Machine-learning estimates, not calculations

When Y(0001) on MoSi-ended Mo3Si(001) (A15 structure) is calculated with ML-estimated r²SCAN+rVV10 (remark: this method has passed no lab check, and failed one on pairs that react), the separation work is 3.19 J m-2.

When a Pd7Se2 (001) (P2_1/c)/YGe3 (010) (Cmcm) junction is calculated with ML-estimated r²SCAN+rVV10, the ideal work of separation (W_sep) is 3.68 J m-2.

We ran ML-estimated r²SCAN+rVV10 on Fdd2 Ag2O3(010) on P63/mmc GaSe(0001) and found that its ideal work of separation (W_sep) is 0.66 J m-2.

We ran ML-estimated r²SCAN+rVV10 on Cu3Au(111) on Ti-ended Ti3SiC2(0001) (312 MAX structure) (remark: this method has passed no lab check, and failed one on pairs that react) and found that its separation work is 4.05 J m-2.

When a ScB2 (10-11) (P6/mmm)/Cd (10-10) (P6_3/mmc) junction is calculated with ML-estimated r²SCAN+rVV10, the ideal work of separation (W_sep) is 1.81 J m-2.

When a WN (0001) (P-6m2)/KI (100) (Fm-3m) junction is calculated with ML-estimated r²SCAN+rVV10 (remark: this method failed a lab check: work of separation), the ideal work of separation (W_sep) is 0.71 J m-2.

When a Hf3Te2 (001) (I4/mmm)/SrZrO3 (100) (Pm-3m) junction is calculated with ML-estimated r²SCAN+rVV10 (remark: this method failed a lab check: work of separation), the ideal work of separation (W_sep) is 0.45 J m-2.

We ran ML-estimated r²SCAN+rVV10 on P42/mnm SnO2(100) on Fm-3m RbCl(110) and found that its ideal work of separation (W_sep) is 0.78 J m-2.

When a Pt2Si (101) (I4/mmm)/YZn (100) (Pm-3m) junction is calculated with ML-estimated r²SCAN+rVV10, the ideal work of separation (W_sep) is 3.84 J m-2.

When a Be2C (111) (Fm-3m)/BaSb2O6 (10-11) (P-31m) junction is calculated with ML-estimated r²SCAN+rVV10, the ideal work of separation (W_sep) is 1.34 J m-2.

When a NdPt2 (110) (Fd-3m)/Ir2Si (001) (Pnma) junction is calculated with ML-estimated r²SCAN+rVV10, the ideal work of separation (W_sep) is 3.8 J m-2.

We ran ML-estimated r²SCAN+rVV10 on a Li (111) (Im-3m)/Ti3AlC (100) (Pm-3m) junction and found that its ideal work of separation (W_sep) is 1.73 J m-2.